Machine-learning estimates, not calculations

crystal	theory	remark	result
SrTiO3(100)/NaYS2(10-14) interface	surrogate r2SCAN+rVV10	-	separation work 1.77 J/m²
Pt3Sn(111)/Sc2Si2O7(110) interface	surrogate r2SCAN+rVV10	this method failed a lab check: a work of adhesion's change between two substrates	ideal work of separation (W_sep) 0.71 J/m²
Pnma PtSi(011) on Cmcm ScGe(111)	surrogate r2SCAN+rVV10	-	separation work 1.99 J/m²
Zr5Te4(110)/Si(100) interface	surrogate r2SCAN+rVV10	this method failed a lab check: work of separation	separation work 1.44 J/m²
MoP2(111)/Ta(110) interface	surrogate r2SCAN+rVV10	-	separation work 4.46 J/m²
Zr3Ge(100)/CaF2(110) interface	surrogate r2SCAN+rVV10	this method failed a lab check: work of separation	separation work 1.2 J/m²
Fm-3m DyH2(111) on R-3m Sb(0001)	surrogate r2SCAN+rVV10	-	separation work 0.85 J/m²
Re(0001)/TaN-terminated ε-TaN-structured TaN(0001) interface	surrogate r2SCAN+rVV10	this method has passed no lab check, and failed one on pairs that react	ideal work of separation (W_sep) 3.42 J/m²
TiO(20-1)/Tc(10-10) interface	surrogate r2SCAN+rVV10	-	separation work 3.35 J/m²
La(001)/MoO2(010) interface	surrogate r2SCAN+rVV10	this method has passed no lab check, and failed one on pairs that react	ideal work of separation (W_sep) 2.97 J/m²
Ag(001)/TiSi-terminated Ti5Si3(0001) interface	surrogate r2SCAN+rVV10	this method has passed no lab check, and failed one on pairs that react	ideal work of separation (W_sep) 2.23 J/m²
Mg(10-11)/InS(010) interface	surrogate r2SCAN+rVV10	this method failed a lab check: work of separation	separation work 1.73 J/m²
Sr(001)/BaO(001) interface	surrogate r2SCAN+rVV10	this method failed a lab check: a work of adhesion's change between two substrates	ideal work of separation (W_sep) 0.57 J/m²
Fm-3m Rh2P(110) on Pnma YScO3(100)	surrogate r2SCAN+rVV10	this method failed a lab check: work of separation	separation work 1.37 J/m²
InGaP2(112) [zincblende (110)]/AlInAs2(100) [zincblende (110)] interface	surrogate r2SCAN+rVV10	-	separation work 1.8 J/m²
Cmcm Hf3AlN(021) on Pmn21 Cu2MgSiSe4(010)	surrogate r2SCAN+rVV10	this method failed a lab check: work of separation	separation work 1.91 J/m²
Zr3O(11-23)/TiSi(001) interface	surrogate r2SCAN+rVV10	-	separation work 3.46 J/m²
bcc W(110)/SrNbO3(010) interface	surrogate r2SCAN+rVV10	-	separation work 2.79 J/m²
Zn2SnO4(100) [spinel (110)]/NaAlF4(010) interface	surrogate r2SCAN+rVV10	-	separation work 0.68 J/m²
SrHg(100)/Ni3Sn4(20-1) interface	surrogate r2SCAN+rVV10	-	separation work 1.97 J/m²
HfRu(100)/Ni3Sn4(100) interface	surrogate r2SCAN+rVV10	-	separation work 4.13 J/m²
BaO2(001)/HgF2(110) interface	surrogate r2SCAN+rVV10	-	separation work 1.02 J/m²
P-3m1 Sb2Te(0001) on P4/nmm ZrSiSe(001)	surrogate r2SCAN+rVV10	-	separation work 0.32 J/m²
Au(111)/Fe2O3(0001) interface	surrogate r2SCAN+rVV10	this method failed a lab check: work of separation	separation work 1.19 J/m²